Compound; Symmetry; System; Method; Remark; Result
amorphous Ta39C40Co21; -; -; ML-r2SCAN; a learned potential made the glass; density 12.21 g cm⁻³
Cu2Be6Mg2Ca3P8 (01-13); P-3m1, No. 164; from the bulk band edges; ML-r2SCAN; -; ionisation energy 3.64 eV
Ga2CdO4 (0001); R-3, No. 148; -; ML-r2SCAN; -; specific surface energy 1.05 J/m^2
molybdenum(111)/single-layer zirconium disulfide junction; -; -; ML-r2SCAN+rVV10 with HSE06 band edges; this method failed a lab check; n-type SBH 0.53 eV
Bi2Co2AlPrO9; P-1, No. 2; -; ML-r2SCAN+U; without LO-TO splitting; highest optical phonon frequency at Γ 708 1/cm
cubic zinc sulfide (111)B/La3TaO7(110) stack, coincidence cell 3; -; -; ML-r2SCAN+rVV10; this method failed a lab check; work of separation 1.39 J/m^2
Bi; R-3m; dilute Mg solute; ML-r2SCAN+rVV10; -; enthalpy of solution from the pure element 0.38 eV
Al0.5625Ga0.4375As/In0.125Ga0.875As0.75P0.25 on InP(001); -; -; ML-HSE06 + spin-orbit coupling; this method failed a lab check; ΔEc (In0.125Ga0.875As0.75P0.25 relative to Al0.5625Ga0.4375As) -0.48 eV
AlSc2Ba6P7; Cmm2, No. 35; -; ML-HSE06; -; ε∞ 7.09
crystalline NbWC2 on amorphous ZrO2 with 4.5 O/nm² between them; -; -; ML-r2SCAN; a learned potential made the glass; rigid work of separation 3.08 J/m^2
aluminum fluoride (11−20) (rhombohedral trifluoride type)/lead(001) interface; -; -; ML-r2SCAN+rVV10 with HSE06 band edges; -; n-type SBH 1.16 eV
amorphous Al38Ca32Si30 oxide; -; -; ML-r2SCAN+rVV10; a learned potential made the glass; density 2.80 g cm⁻³
KNbO3/NaTa0.25Nb0.75O3 on BiInO3(001); -; -; an ML model of a dielectric-dependent hybrid + spin-orbit coupling; this method failed a lab check; ΔEv (KNbO3 relative to NaTa0.25Nb0.75O3) 0.10 eV
Mo4Co4Zn5ScHf; P4mm, No. 99; -; ML-r2SCAN; -; shear modulus of elasticity 71 GPa
β-Al0.5Ga1.5O3/β-Al0.75In0.25GaO3 on β-In0.5Ga1.5O3(−201); -; -; an ML model of a dielectric-dependent hybrid + spin-orbit coupling; this method failed a lab check; ΔEv (β-Al0.5Ga1.5O3 relative to β-Al0.75In0.25GaO3) 0.02 eV
KCa11Sb6; P4/nmm; (112) surface; ML-r2SCAN; -; specific surface energy 0.54 J/m^2